These calculated values have been blurred a little, so none is exact

Calculations on the (V_{Hf} + F_{O}) complex in polar orthorhombic HfO₂ (Pca2₁) with approximate DFT-HSE06 (remark: the host may rearrange around F_O–v_Hf(0); F_O–v_Hf can rearrange into a lower defect; the host may rearrange around v_Hf(-1); v_Hf can rearrange into a lower defect) yield a binding energy Eb for (F_{O}–V_{Hf})× formed from F_{O}• + V_{Hf}′ (> 0 is attractive) of 1.21 eV.
Calculations on the (V_{O} + Zn_{Al}) complex in corundum (Al₂O₃) with approximate DFT-HSE06 yield a binding energy Eb for (Zn_{Al}–V_{O})′ formed from Zn_{Al}′ + V_{O}× (> 0 is attractive) of 1.1 eV.
With approximate DFT-HSE06, we obtain for the (Siᵢ + As_{Si}) complex in Si (remark: As_Si–Si_i(0) has rearranged away from the named sites) a binding energy Eb for neutral defects (> 0 is attractive) of 1.27 eV.
With approximate DFT-HSE06, we obtain for the (Mg_{Ga} + B_{Ga}) complex in GaN (gallium nitride) a binding energy Eb for (B_{Ga}–Mg_{Ga})′ formed from B_{Ga}× + Mg_{Ga}′ (> 0 is attractive) of 0.18 eV.
Calculations on the (V_{Ge} + Al_{Ge}) complex in Ge with approximate DFT-HSE06 (remark: Al_Ge–v_Ge(-2) may not be converged) yield a binding energy Eb for (Al_{Ge}–V_{Ge})′′ formed from Al_{Ge}′ + V_{Ge}′ (> 0 is attractive) of 0.78 eV.
With approximate DFT-HSE06, we obtain for the (Hf_{Si} + F_{O}) complex in alpha-quartz SiO₂ (P3₂21) a binding energy Eb for (F_{O}–Hf_{Si})• formed from F_{O}• + Hf_{Si}× (> 0 is attractive) of 0.92 eV.
With approximate DFT-HSE06, we obtain for the (In_{Ga} + Al_{Ga}) complex in β-Ga₂O₃ a binding energy Eb for neutral defects (> 0 is attractive) of 0.09 eV.
With approximate DFT-HSE06, we obtain for the (V_{N} + Be_{Al}) complex in AlN (aluminum nitride) a binding energy Eb for (Be_{Al}–V_{N})•• formed from Be_{Al}× + V_{N}•• (> 0 is attractive) of 3.05 eV.